# Values estimated by a neural network for known or invented materials (not calculations)

Task: estimate the ML-r2SCAN with HSE06 band edges result for interstitial H in SrCuSF (space group P4/nmm) (in the growth that favours it most) (remark: further charges may be stable).
Answer: defect formation energy at the valence band maximum (q = 0) 2.71 eV

Task: estimate the ML-r2SCAN result for tetragonal Mg4NiPd3 (space group I4/mmm, tetragonal).
Answer: Fermi-level density of states 0.382 per eV per atom

Q: What does ML-r2SCAN+rVV10 give for tetragonal RbGaTe2 (space group I4/mcm, tetragonal)?
A: The vibrational Helmholtz free energy at 200 K is -20.7 meV atom⁻¹.

Task: estimate the ML-r2SCAN result for rhombohedral Ba3Sc2NbTe3Rh3 (space group R3m, rhombohedral).
Answer: Im ε_inter at ħω = 1.5 eV 11.2

Q: What does ML-r2SCAN+rVV10 with HSE06 band edges give for LuNbO4(010) [C2/c] covered by PbI2(0001) [P6_3mc]?
A: The E_c(film) - E_c(substrate) is -1.04 eV.

Task: estimate the ML-r2SCAN+rVV10 with HSE06 band edges result for F-43m ZnTe(110) on I-42d MgGeP2(001).
Answer: E_c(film) - E_c(substrate) 0.19 eV

Q: What does ML-r2SCAN+rVV10 give for trigonal Ru3Se4S2 (space group P3m1, trigonal)?
A: The ab-plane hole mass is 1.37 m_0.

Task: estimate the ML-r2SCAN, against HSE06's band edges result for H_i in orthorhombic HfGeO4 (space group Pca2_1, orthorhombic).
Answer: min(E_T − E_V, E_C − E_T) for the deepest defect level 0.89 eV

Q: What does ML-r2SCAN+U give for monoclinic LuCu4Sc7O16 (space group P2/m, monoclinic)?
A: The E(lowest non-FM order) − E(FM) is -9 meV per magnetic atom.

Q: What does ML-r2SCAN give for YNiAl3 (space group Pnma)?
A: The cohesive energy per atom is 4.51 eV atom⁻¹.

Q: What does ML-r2SCAN give for hexagonal Ni3Ir (space group P6_3/mcm, hexagonal)?
A: The E(lowest non-FM order) − E(FM) is 36 meV per magnetic atom.

Q: What does ML-HSE06 give for triclinic Re16H12I2O2S (space group P-1, triclinic)?
A: The predicted band gap in the presence of spin-orbit coupling is 1.42 eV.